Surrogate-model predictions

Calculations on cubic LiZn(111) deposited on cubic TiRu(111) with ML-predicted r2SCAN+rVV10 yield a work of separation per unit area of 3.65 J/m².

Calculations on tetragonal SrGa4(103) deposited on hexagonal MoC(10-10) with ML-predicted r2SCAN+rVV10 yield a work of separation per unit area of 2.32 J/m².

With ML-predicted r2SCAN+rVV10, we obtain for tetragonal Bi2O2Se(103) deposited on cubic Rb2Se(110) a work of separation per unit area of 0.56 J/m².

With ML-predicted r2SCAN+rVV10, we obtain for orthorhombic ZrTe5(010) deposited on cubic Co2MnGa(111) a work of separation per unit area of 1.73 J/m².

Calculations on cubic Na2S(110) deposited on rhombohedral CaSnO3(10-14) with ML-predicted r2SCAN+rVV10 yield a work of separation per unit area of 0.96 J/m².

Calculations on P63/mmc Er(10-10) on R-3m PdCoO2(01-15) with ML-predicted r2SCAN+rVV10 yield a work of separation per unit area of 4.84 J/m².

With ML-predicted r2SCAN+rVV10, we obtain for monoclinic CuAl(001) deposited on tetragonal Ba2CaWO6(110) (remark: this method failed a lab check: work of separation) a work of separation per unit area of 1.56 J/m².

Calculations on cubic SiC2N4(110) deposited on tetragonal MgF2(110) with ML-predicted r2SCAN+rVV10 yield a work of separation per unit area of 0.57 J/m².

Calculations on R-3 Pd20Te7(01-12) on Fm-3m ErAs(100) with ML-predicted r2SCAN+rVV10 yield a work of separation per unit area of 1.75 J/m².

Calculations on the Ir(001)–VC(001) (rock salt structure) interface with ML-predicted r2SCAN+rVV10 (remark: this method has passed no lab check, and failed one on pairs that react) yield an interface separation energy of 3.83 J/m².

Calculations on Im-3m W(110) on C2/m CoGe(001) with ML-predicted r2SCAN+rVV10 yield a work of separation per unit area of 4.53 J/m².

Calculations on tetragonal CuPN2(101) deposited on tetragonal MgF2(100) with ML-predicted r2SCAN+rVV10 yield a work of separation per unit area of 0.87 J/m².

Calculations on the Ru(0001)–LiYF4(101) (scheelite structure) interface with ML-predicted r2SCAN+rVV10 (remark: this method failed a lab check: a work of adhesion's change between two substrates) yield an interface separation energy of 0.59 J/m².

With ML-predicted r2SCAN+rVV10, we obtain for Fm-3m ScSb(100) on Imm2 Cu2GeTe3(121) a work of separation per unit area of 0.66 J/m².

With ML-predicted r2SCAN+rVV10, we obtain for hexagonal Mo2GaC(0001) deposited on tetragonal FePd(001) a work of separation per unit area of 5.15 J/m².

Calculations on hexagonal Ni3N(10-11) deposited on cubic LaTe(100) with ML-predicted r2SCAN+rVV10 yield a work of separation per unit area of 2.46 J/m².